A fitted model's guesses (not first-principles results).

* Fe3LaO6 [Pna2_1]: ML-HSE06 reflectance below the gap 0.141
* C12H24CoN18O10 [P-1]: ML-r2SCAN reflectance below the gap 0.0656
* CdCuF6Mg [P-31c]: ML-HSE06 reflectance below the gap 0.0393
* Ge3K2O9Zr [P2_1/c]: ML-r2SCAN reflectance below the gap 0.070
* Au2F6O2 [C2]: ML-HSE06 reflectance below the gap 0.076
* K2O6SnTe [P-3m1]: ML-HSE06 reflectance below the gap 0.0642
* ordered Ba0.25Sr0.75Te [Cmmm]: ML-HSE06 reflectance below the gap 0.155
* As2O6Tl3Y [P-3m1]: ML-HSE06 reflectance below the gap 0.129
* CoHf2O5 [P63/mmc]: ML-HSE06 reflectance below the gap 0.112
* Ca2CoIrO6 [P2_1/c]: ML-HSE06 reflectance below the gap 0.197
* BaCaO6SnZr [F-43m]: ML-r2SCAN reflectance below the gap 0.115
* K2O2Pt [Immm]: ML-HSE06 reflectance below the gap 0.099
* I2Pt [Pnma]: ML-HSE06 reflectance below the gap 0.201
* Rb2V3Sn4As3O24 [P21/c]: ML-HSE06 reflectance below the gap 0.083
* Sr3BiAs [Pmmn]: ML-HSE06 reflectance below the gap 0.243
* NaCuAl2Se4 [I-42m]: ML-HSE06 reflectance below the gap 0.151
* LiO3V [P2_12_12_1]: ML-r2SCAN reflectance below the gap 0.092
* perovskite O3RhSm: ML-r2SCAN reflectance below the gap 0.236
* Ag3KS2 [C2/m]: ML-r2SCAN reflectance below the gap 0.196
* Be3F8Sr [I-43m]: ML-r2SCAN reflectance below the gap 0.0243
* Ca2LaO6V [P2_1/c]: ML-r2SCAN reflectance below the gap 0.153
* FeGaMg3O6 [R3m]: ML-HSE06 reflectance below the gap 0.089
* Al2CaO7Sc2 [Pmmn]: ML-r2SCAN reflectance below the gap 0.096
* BaO8P2Pt [C2/c]: ML-HSE06 reflectance below the gap 0.084
* CuInMo3O8 [P6_3mc]: ML-r2SCAN reflectance below the gap 0.210
* Ca3Hg2MgSe6 [C2]: ML-r2SCAN reflectance below the gap 0.198
* FOSc [R-3m]: ML-HSE06 reflectance below the gap 0.084
* AgGaMgTe3 [Cc]: ML-r2SCAN and r2SCAN+rVV10 reflectance below the gap 0.226
* Sr2ZrO4 [Pbam]: ML-r2SCAN reflectance below the gap 0.103
* Ba3Bi2Te4O11 [P21/c]: ML-HSE06 reflectance below the gap 0.127
* InO32Ti5V10 [Amm2]: ML-r2SCAN+U and HSE06 reflectance below the gap 0.170
* HfO4Sn [P2/c]: ML-r2SCAN reflectance below the gap 0.119